Estimated by a model fitted to DFT

1. cubic Sc2O3 (Ia-3), C on Sc's site next to Zn on Sc's site: surrogate HSE06 binding energy of the complex for C_Sc[+] + Zn_Sc[-] → (C_Sc-Zn_Sc)[0] (energy released on pairing) 0.9 eV
2. sinoite (Si2N2O), lithium–silver complex (Li_Si–Ag_Si): surrogate HSE06 (remark: shallow levels aren't counted) (0/-) charge transition level above the VBM 1.5 eV
3. 3C-SiC, Cr_i diffusion, charge state +2: estimated HSE06 migration barrier 3.39 eV
4. monoclinic InGaZnO4 (P2/m, #10), antimony–phosphorus complex (Sb_Ga–P_O), alloy in an ordered configuration: ML-estimated HSE06 binding energy of the complex for P_O[-] + Sb_Ga[2+] → (P_O-Sb_Ga)[+] (energy released on pairing) 1.3 eV
5. 2H-WSe2 (P6_3/mmc, #194), gallium–chlorine complex (Ga_W–Cl_Se): ML-predicted HSE06 binding energy of the complex for neutral defects (energy released on pairing) 2.11 eV
6. hexagonal BN, carbon–cadmium complex (C_i–Cd_B): ML-HSE06 binding energy of the complex for Cd_B[-] + C_i[0] → (Cd_B-C_i)[-] (energy released on pairing) 1.1 eV
7. rhombohedral LaAlO3 (R-3c), As on La's site next to Ca on Al's site: ML-HSE06 (remark: shallow levels aren't counted) (3-/5-) charge transition level above the VBM 5.11 eV
8. alpha-Al2O3 (R-3c), Cl on O's site next to Na on Al's site: ML-predicted HSE06 (remark: shallow levels aren't counted) (0/-) charge transition level below the CBM 6.76 eV